Estimates for ideal, clean interfaces

ML-estimated r2SCAN+rVV10 predicts that LaRu2(111)/monoclinic MoO2(100) has a separation work of 2.1 J/m².